Learned estimates of DFT results for known or invented materials

We ran ML-r2SCAN+rVV10 on Y6U2AsSe3 (C2/m) and found that its resistivity times mean free path is 49 ×10⁻¹⁶ Ω m².
When BaTa₁₃ (Fm-3c) is calculated with ML-r²SCAN, the resistivity times mean free path is 21 ×10⁻¹⁶ Ω m².
When SrNi₂Si₃ (Cmcm) is calculated with ML-r²SCAN, the resistivity times mean free path is 37 ×10⁻¹⁶ Ω m².
We ran ML-r²SCAN on Sc₁₀Mn₄Bi₅Sb₅ (P2₁/m) and found that its resistivity times mean free path is 63 ×10⁻¹⁶ Ω m².
We ran ML-r2SCAN+rVV10 on Sr₂PdAu₃As₄ (Fmmm) and found that its resistivity times mean free path is 26 ×10⁻¹⁶ Ω m².
We ran ML-r²SCAN on SrAg8Ga4 (I4/mmm) and found that its resistivity times mean free path is 15 ×10⁻¹⁶ Ω m².
We ran ML-r²SCAN on Mg₂Ti₄In₃Fe₃ (P2/m) and found that its resistivity times mean free path is 26 ×10⁻¹⁶ Ω m².
We ran ML-r²SCAN on Mg11Au4In9 (Cmmm) and found that its resistivity times mean free path is 14 ×10⁻¹⁶ Ω m².
We ran ML-r²SCAN on Pd₅Ni₂Ga₃ (C2/m) and found that its resistivity times mean free path is 17 ×10⁻¹⁶ Ω m².
We ran ML-r²SCAN on ErAlNi₆Ir₉Rh₆ (P6₃mc) and found that its resistivity times mean free path is 16 ×10⁻¹⁶ Ω m².
We ran ML-r²SCAN on LaMgAgAu (F-43m) and found that its resistivity times mean free path is 12 ×10⁻¹⁶ Ω m².
We ran ML-r²SCAN on SrLa₃Mn₂Ga₈Ir₆ (P-4m2) and found that its resistivity times mean free path is 26 ×10⁻¹⁶ Ω m².